Estimates for ideal, clean interfaces

Within ML-estimated r2SCAN+rVV10, Fm-3m ScB12(111) on R-3m NaScO2(0001) (remark: this method failed a lab check: work of separation) is found to have a work of separation (WoS) of 0.93 J m⁻².
the NiAs(10-10)/Ba2BiSbO6(11-20) interface was studied in ML-estimated r2SCAN+rVV10 (remark: this method failed a lab check: work of separation), where its work of separation (WoS) equals 0.85 J m⁻².
Within ML-estimated r2SCAN+rVV10, the ZnSiN2(010)/monoclinic HfO2(10-1) interface is found to have a work of separation (WoS) of 1.86 J m⁻².
Within ML-estimated r2SCAN+rVV10, the Be(0001)/TiTe2(0001) interface is found to have a work of separation (WoS) of 0.43 J m⁻².
Within ML-estimated r2SCAN+rVV10, C2/c Ta2O5(100) on Pbcn MgNb2O6(100) is found to have a work of separation (WoS) of 1.59 J m⁻².
Within ML-estimated r2SCAN+rVV10, the As(0001)/TlBr(100) interface (remark: this method failed a lab check: work of separation) is found to have a work of separation (WoS) of 0.22 J m⁻².
R-3c InF3(10-14) on R-3c NaNO3(10-14) was studied in ML-estimated r2SCAN+rVV10, where its work of separation (WoS) equals 0.96 J m⁻².
the Ag2BaS2(10-11)/AlInN2(010) [wurtzite (10-10)] interface was studied in ML-estimated r2SCAN+rVV10, where its work of separation (WoS) equals 1.06 J m⁻².
the Hf5Si3(10-10)/MoO3(100) interface was studied in ML-estimated r2SCAN+rVV10 (remark: this method failed a lab check: work of separation), where its work of separation (WoS) equals 3.96 J m⁻².
Y(0001) on LaPO4(001) (monazite structure) was studied in ML-estimated r2SCAN+rVV10 (remark: this method failed a lab check: a work of adhesion's change between two substrates), where its interfacial cleavage energy equals 1.42 J m⁻².
Within ML-estimated r2SCAN+rVV10, the Nb(110)/ZnAs(010) interface (remark: this method failed a lab check: work of separation) is found to have a work of separation (WoS) of 2.53 J m⁻².
Within ML-estimated r2SCAN+rVV10, Mg(0001)/rhenium trioxide-structured ReO3(110) (remark: this method has passed no lab check, and failed one on pairs that react) is found to have an interfacial cleavage energy of 2.16 J m⁻².
Within ML-estimated r2SCAN+rVV10, the RuO2(101)/AuZn(110) interface is found to have a work of separation (WoS) of 1.74 J m⁻².
the hexagonal La(0001)/Cs2TeCl6(111) interface was studied in ML-estimated r2SCAN+rVV10 (remark: this method failed a lab check: work of separation), where its work of separation (WoS) equals 1.73 J m⁻².
Within ML-estimated r2SCAN+rVV10, the DyH2(110)/TaSe3(10-2) interface is found to have a work of separation (WoS) of 1.5 J m⁻².
Within ML-estimated r2SCAN+rVV10, the MoC(10-10)/HgF2(110) interface (remark: this method failed a lab check: work of separation) is found to have a work of separation (WoS) of 1.54 J m⁻².